Approximate values from a learned model for known or invented materials (not calculations):

With ML-r2SCAN on a learned potential's paths, we obtain for Pr migration by the vacancy mechanism in Pr2O2(CN2) [P-3m1] (charge: 3, path: the easiest) a diffusion barrier of 2.67 eV.

Calculations on diffusion of interstitial C in Cs₃C₁₄ [No. 148] (path: the easiest) with ML-r2SCAN on a learned potential's paths yield a diffusion barrier of 0.93 eV.

Calculations on Ba migration by the vacancy mechanism in Ba3La(CN2)2F5 [Cm] (charge: 2, path: the easiest) with ML-r2SCAN on a learned potential's paths yield a diffusion barrier of 1.01 eV.

With ML-HSE06 on a learned potential's paths, we obtain for Be diffusion via vacancies in Rb₄BeO₃ [No. 2] (ion charge: 2, path: the easiest) a diffusion barrier of 1.32 eV.

With ML-r2SCAN on a learned potential's paths, we obtain for Cu migration by the interstitial mechanism in ScCu2In [Fm-3m] (path: the easiest) a diffusion barrier of 0.05 eV.

Calculations on diffusion of interstitial Sr in SrY₂O₄ [No. 62] (ion charge: 2, path: the easiest) with ML-HSE06 on a learned potential's paths yield a diffusion barrier of 1.18 eV.

With ML-r2SCAN on a learned potential's paths, we obtain for diffusion of interstitial Sc in ScMoN₂ [No. 156] (path: the easiest) a diffusion barrier of 1.42 eV.

With ML-r2SCAN on a learned potential's paths, we obtain for N diffusion via vacancies in Fe₃SnN [No. 221] (path: the easiest) a diffusion barrier of 2.83 eV.

Calculations on Rb diffusion via vacancies in Rb₃NbS₄ [No. 217] (ion charge: 1, path: the easiest) with ML-r2SCAN+rVV10 on a learned potential's paths yield a diffusion barrier of 0.40 eV.

With ML-HSE06 on a learned potential's paths, we obtain for diffusion of interstitial Mn in Pb₃Mn₅V₂O₁₆ [No. 164] (ion charge: 3, path: the easiest) a diffusion barrier of 1.20 eV.

Calculations on Sb migration by the interstitial mechanism in Bi3SbSe6 [R3m] (charge: 1, path: the easiest) with ML-HSE06 on a learned potential's paths yield a diffusion barrier of 0.86 eV.

Calculations on O diffusion via vacancies in Sc₃InO₆ [No. 148] (ion charge: -2, path: the easiest) with ML-r2SCAN on a learned potential's paths yield a diffusion barrier of 0.94 eV.

Calculations on Rh diffusion via vacancies in Rh₃CdB [No. 221] (path: the easiest) with ML-r2SCAN on a learned potential's paths yield a diffusion barrier of 2.00 eV.

Calculations on La diffusion via vacancies in LaLuO₃ [No. 185] (ion charge: 3, path: the easiest) with ML-HSE06 on a learned potential's paths yield a diffusion barrier of 2.49 eV.

Calculations on diffusion of interstitial Cs in Cs₂S₃ [No. 36] (ion charge: 1, path: the easiest) with ML-HSE06 on a learned potential's paths yield a diffusion barrier of 0.16 eV.

With ML-r2SCAN on a learned potential's paths, we obtain for In diffusion via vacancies in MgIn [No. 194] (path: the easiest) a diffusion barrier of 0.47 eV.